1. amorphous 36.4Ta2O5-50HfO2-6.4Nb2O5-7.1WO3 (mol%): ML-r²SCAN+rVV10 (remark: a learned potential made the glass) dens. 7.66 g/cm3